Estimates for ideal, clean interfaces

Fm-3m Ca(110) on F-43m ZnS(110) by estimated r2SCAN+rVV10 (remark: this method failed a lab check: work of separation) → W_sep 1.7 J m-2
P63/mmc Ho(0001) on P4/ncc Sr3SiO5(101) by estimated r2SCAN+rVV10 (remark: this method failed a lab check: work of separation) → W_sep 1.9 J m-2
F-43m GaSb(100) on Cmce LaOS(201) by estimated r2SCAN+rVV10 → W_sep 1 J m-2
zircon-type NbBO4(110)/β-Li3Sb(111) interface by estimated r2SCAN+rVV10 → W_sep 1 J m-2